Calculated results with some random noise added

| compound | symmetry | case | functional | remark | result |
|---|---|---|---|---|---|
| 2H-WSe₂ | - | nearest-neighbor Cl_{Se}–Mo_{W} pair | approximate DFT-HSE06 | - | E_bind (energy released on pairing) for p-type limit, EF = Ev 0.02 eV |
| zinc-blende ZnS | F-43m | nearest-neighbor Ag_{Zn}–V_{Zn} pair | approximate DFT-HSE06 | Ag_Zn–v_Zn can rearrange into a lower defect | (−3/−2) triple acceptor level above the valence band 2.03 eV |
| monoclinic ZrO₂ | - | nearest-neighbor Ca_{Zr}–Nb_{Zr} pair | approximate DFT-HSE06 | - | (−2/−1) double acceptor level above the valence band 4.45 eV |
| cubic diamond (C) | - | nearest-neighbor O_{C}–Sn_{C} pair | approximate DFT-HSE06 | - | E_bind (energy released on pairing) for neutral pair from neutral constituents 3.32 eV |
| diamond cubic Si | - | nearest-neighbor Nᵢ–Nᵢ pair | approximate DFT-HSE06 | - | E_bind (energy released on pairing) for neutral pair from neutral constituents 3.9 eV |
| trigonal La₂O₃ | P-3m1 | molybdenum hopping between interstitial positions, hexagonal, q = +2 | approximate DFT-r2SCAN | The lowest form's or the saddle's largest moves, in the smaller cell and then in HSE06, add up to over 0.8 Å, so HSE06's value is less sure; If the spin changes on the way, to 2 unpaired electrons, the barrier in r2SCAN could be as low as 2.43 eV; If the spin changes on the way, to 2 unpaired electrons, the barrier in HSE06 could be as low as 2.43 eV | Em in the (0 0 1) plane 2.98 eV |
| α-quartz SiO₂ | P3₂21 | nearest-neighbor S_{O}–Liᵢ pair | approximate DFT-HSE06 | S_O–Li_i(+1) is lower with its parts further apart; the host may rearrange around S_O–Li_i(-1) | (−1/+1) transition level below the conduction band 1.18 eV |
| wurtzite AlN | P6₃mc | nearest-neighbor Sc_{Al}–Zr_{Al} pair | approximate DFT-HSE06 | - | E_bind (energy released on pairing) for Sc_{Al}× + Zr_{Al}′ -> (Sc_{Al}–Zr_{Al})′ 0.81 eV |
| alpha-quartz GeO₂ | - | nearest-neighbor Hf_{Ge}–V_{Ge} pair | approximate DFT-HSE06 | the host may rearrange around Hf_Ge–v_Ge(+2); a lower state of Hf_Ge–v_Ge(+2) may be missing; v_Ge can rearrange into a lower defect | E_bind (energy released on pairing) for Hf_{Ge}• + V_{Ge}× + h⁺ -> (Hf_{Ge}–V_{Ge})•• 2.39 eV |
| corundum (Al₂O₃) | - | nearest-neighbor La_{Al}–Oᵢ pair | approximate DFT-HSE06 | - | E_bind (energy released on pairing) for EF = Ev + Eg/2 1.18 eV |
| HfZrO4 | Pc | Sc on Hf's site next to Ta on Hf's site, an ordered alloy | approximate DFT-HSE06 | some electrons of Sc_Hf–Ta_Hf(-4) may be the host's own | (−4/−1) transition level above the valence band 5.16 eV |
| o-HfO₂ | Pca2₁ | nearest-neighbor La_{Hf}–Y_{Hf} pair | approximate DFT-HSE06 | - | E_bind (energy released on pairing) for n-type limit, EF = Ec -0.46 eV |
| wurtzite GaN | P63mc | Al on Ga's site next to interstitial Be | approximate DFT-HSE06 | - | E_bind (energy released on pairing) for neutral pair from neutral constituents 0.01 eV |
| 2H-WS₂ | P6₃/mmc | nearest-neighbor O_{S}–V_{W} pair | approximate DFT-HSE06 | - | E_bind (energy released on pairing) for neutral pair from neutral constituents 0.69 eV |
| cubic BN | F-43m | nearest-neighbor O_{N}–V_{N} pair | approximate DFT-HSE06 | O_N–v_N can rearrange into a lower defect; v_N can rearrange into a lower defect | E_bind (energy released on pairing) for n-type limit, EF = Ec 1.87 eV |
| YOF | R-3m | Pt migration by the interstitial mechanism, rhombohedral, charge +2 | approximate DFT-r2SCAN | In r2SCAN the search met a form with two or more host atoms on other elements' sites, 2.5 eV under the path's top; The r2SCAN search in 96 sites also met a path whose top is at only about 2.0 eV | Em in the (0 0 1) plane 2.79 eV |